In0.4375Al0.375Ga0.1875P/Hg0.0625Zn0.9375Se on InP(110) was studied in ML-HSE06+SOC (remark: this method failed a lab check), where its conduction band discontinuity ΔEc (positive if higher in the second layer) equals -0.3 eV.
Within ML-HSE06+SOC, the Sn0.125Ge0.875/Ge0.25Si0.75 heterojunction grown on Si(110) (remark: this method failed a lab check) is found to have a conduction band discontinuity ΔEc (positive if higher in the second layer) of 0.2 eV.
Within ML-HSE06+SOC, the Hg0.3125Mg0.6875Se0.1875Te0.8125/CdS0.1875Se0.0625Te0.75 heterojunction grown on Hg0.625Zn0.375Te(001) (remark: this method failed a lab check) is found to have a conduction band discontinuity ΔEc (positive if higher in the second layer) of -0.3 eV.
Within ML-HSE06+SOC, the ZnTe0.6875Se0.3125/In0.75Al0.25As0.375Sb0.625 heterojunction grown on CdTe(001) (remark: this method failed a lab check) is found to have a conduction band discontinuity ΔEc (positive if higher in the second layer) of -0.5 eV.
Within ML-HSE06+SOC, In0.0625Al0.9375As/GaAs0.8125P0.1875 on GaAs(110) (remark: this method failed a lab check) is found to have a conduction band discontinuity ΔEc (positive if higher in the second layer) of 0.0 eV.
the In0.75Ga0.25As0.4375P0.5625/CdTe0.1875Se0.8125 heterojunction grown on InP(001) was studied in ML-HSE06+SOC (remark: this method failed a lab check), where its conduction band discontinuity ΔEc (positive if higher in the second layer) equals -0.1 eV.
Hg0.125Cd0.875S0.25Se0.75/Zn0.625Mg0.375S0.25Te0.75 on GaAs(001) was studied in ML-HSE06+SOC (remark: this method failed a lab check), where its conduction band discontinuity ΔEc (positive if higher in the second layer) equals 1.3 eV.
In0.375Ga0.625As/Al0.125Ga0.875As on InP(001) was studied in ML-HSE06+SOC (remark: this method failed a lab check), where its conduction band discontinuity ΔEc (positive if higher in the second layer) equals 0.3 eV.
Within ML-HSE06+SOC, the Ge0.53125Si0.46875/Ge0.75Si0.25 heterojunction grown on Ge(110) (remark: this method failed a lab check) is found to have a conduction band discontinuity ΔEc (positive if higher in the second layer) of 0.1 eV.
In0.1875Al0.8125As0.125Sb0.875/Al0.8125Ga0.1875Sb on GaSb(001) was studied in ML-HSE06+SOC (remark: this method failed a lab check), where its conduction band discontinuity ΔEc (positive if higher in the second layer) equals 0.0 eV.
the AlAs/AlP0.6875As0.3125 heterojunction grown on In0.125Ga0.875As(001) was studied in ML-HSE06+SOC (remark: this method failed a lab check), where its conduction band discontinuity ΔEc (positive if higher in the second layer) equals -0.3 eV.
Within ML-HSE06+SOC, the GaSb/MgSe0.75S0.25 heterojunction grown on InP(001) (remark: this method failed a lab check) is found to have a conduction band discontinuity ΔEc (positive if higher in the second layer) of 0.1 eV.
the AlSb0.375As0.625/Ga0.8125In0.1875P heterojunction grown on GaAs(001) was studied in ML-HSE06+SOC (remark: this method failed a lab check), where its conduction band discontinuity ΔEc (positive if higher in the second layer) equals 0.2 eV.
Within ML-HSE06+SOC, the AlSb0.25As0.75/Al0.1875In0.8125As heterojunction grown on InP(001) (remark: this method failed a lab check) is found to have a conduction band discontinuity ΔEc (positive if higher in the second layer) of -0.6 eV.
Within ML-HSE06+SOC, the In0.3125Al0.6875As0.625P0.375/Ge heterojunction grown on Si0.5Ge0.5(001) (remark: this method failed a lab check) is found to have a conduction band discontinuity ΔEc (positive if higher in the second layer) of 0.1 eV.
the AlP0.375As0.625/Zn0.5Cd0.5S heterojunction grown on GaAs(001) was studied in ML-HSE06+SOC (remark: this method failed a lab check), where its conduction band discontinuity ΔEc (positive if higher in the second layer) equals -0.3 eV.